Predictions of a model fitted to DFT for possibly hypothetical materials:

When amorphous Si31Cr25Ba23Y21 oxide is calculated with ML-r²SCAN (remark: a learned potential made the glass), the static dielectric constant is 11.6.

When amorphous Si57Ta43 oxynitride with 10% N is calculated with ML-r2SCAN with HSE06's shift (remark: a learned potential made the glass; this method failed a lab check), the predicted band gap energy by the Tauc method is 4.40 eV.

We ran ML-HSE on the oxygen vacancy in Er$_2$Ti$_2$O$_5$S$_2$ [I4/mmm, tetragonal] (remark: further charges may be stable; 4f levels left out) and found that its (+1/0) donor level above the valence band is 1.81 eV.

We ran an ML model of a dielectric-dependent hybrid+SOC on the interface of β-(In$_x$Ga$_{1-x}$)$_2$O$_3$ (x = 0.25) with β-(In$_x$Ga$_{1-x}$)$_2$O$_3$ (x = 0.125), strained to β-Ga$_2$O$_3$ (001) (remark: this method failed a lab check) and found that its CBM of the second layer relative to the first layer is 0.17 eV.

When monolayer hafnium disulfide contacted by Ti$_2$CCl$_2$ is calculated with ML-r2SCAN+rVV10 with HSE06 band edges (remark: this method failed a lab check), the n-SBH is 0.25 eV.

When a (1 0 2)-oriented La$_3$Ta$_4$Pb$_2$SeS$_{10}$ surface [P1, triclinic] is calculated with ML-r2SCAN+rVV10, the γ$_{surf}$ is 0.93 J/m^2.

When the interface between Y$_5$Si$_3$ and c-BN (001) is calculated with ML-r2SCAN with HSE06 band edges (remark: this method failed a lab check), the n-SBH is 3.28 eV.

When CoTe$_2$Cl$_{10}$ [Cc, monoclinic] is calculated with ML-r2SCAN+U+rVV10 and HSE06, the high-frequency dielectric constant is 4.01.

When Pt$_4$CuAg$_2$Au$_5$ [Amm2, orthorhombic] is calculated with ML-r²SCAN, the ΔH$_f$ is -0.02 eV atom⁻¹.

We ran ML-r2SCAN+rVV10 on ZrAlTl$_6$P$_6$S$_{16}$ [R$\bar{3}$m, rhombohedral] and found that its hole effective mass m$_h$* is 3.3 m_0.

We ran ML-r2SCAN+rVV10 on a-Si$_{0.79}$Ta$_{0.21}$O$_{0.433}$N$_{1.114}$ (remark: a learned potential made the glass) and found that its mass density (ρ) is 4.54 g/cc.

We ran ML-r²SCAN on a (2 0 1)-oriented La$_2$CaAl$_2$O$_7$ surface [P$\bar{4}$2$_1$m, tetragonal] and found that its ionization potential is 5.42 eV.

We ran ML-HSE06+SOC on the interface of zinc telluride with GaAs$_{1-x}$Sb$_x$ (x = 0.75), strained to Hg$_{0.25}$Mg$_{0.75}$Se (001) (remark: this method failed a lab check) and found that its VBM of the first layer relative to the second layer is -0.58 eV.

When Mg2TiHg6Ge3O16 [P1] is calculated with ML-r2SCAN, quasi-harmonic to first order, the r2SCAN-calculated average linear thermal expansivity at T = 300 K is 6.8 10⁻⁶/K.

We ran ML-r²SCAN on a-Si$_{0.88}$Ca$_{0.12}$O$_{0.92}$N$_{0.64}$ (remark: a learned potential made the glass) and found that its static dielectric constant is 6.98.

We ran ML-r2SCAN with HSE06's shift on amorphous Ge38S29Se21Te12 (remark: a learned potential made the glass; this method failed a lab check) and found that its predicted band gap energy by the Tauc method is 1.21 eV.